Machine-learning estimates for real and hypothetical materials (not simulated directly):

Calculations on Ba$_{4}$Si$_{2}$O$_{7}$F$_{2}$ [P2$_{1}$/c, no. 14] with ML-r2SCAN + SOC yield a conduction-band spin splitting of 0.0 meV.
Calculations on Ag2BeSiS4 [I-4, #82] with ML-r2SCAN + SOC yield a conduction-band spin splitting of 0.0 meV.